A fitted model's guesses for materials that may not exist (not simulated directly)

According to ML-r2SCAN meta-GGA, the a-ZrO₂–SnMo interface, interfacial oxygen 4.5 nm⁻² (remark: a learned potential made the glass; this method failed a lab check) has an effective metal work function of 4.48 eV.